These calculated values have been blurred a little, so none is exact

An Al_Si substitution paired with a Si_Hf substitution in hafnon, HfSiO4 was studied in approximate HSE06 (remark: Al_Si–Si_Hf can rearrange into a lower defect), where its binding energy (attraction positive) for Al_Si(-1) + Si_Hf(0) → Al_Si–Si_Hf(-1) equals 0.73 eV. C substituting for Al and the Hf-on-Al substitution side by side in α-Al2O3 was studied in approximate HSE06 (remark: C_Al–Hf_Al(0) has rearranged away from the named sites), where its depth of the +2/0 level below the CBM equals 3.99 eV. The first-neighbour pair formed by an extra O atom between lattice sites and an extra O atom between lattice sites in ferroelectric orthorhombic HfO2 was studied in approximate HSE06 (remark: O_i–O_i(-4) may not be converged), where its (-2/-4) level measured from the valence band maximum equals 1.87 eV. Within approximate HSE06, the V_Se defect as a nearest neighbour of the V_Se defect in bulk 2H-WSe2 is found to have a binding energy of the 0 complex of 0.37 eV.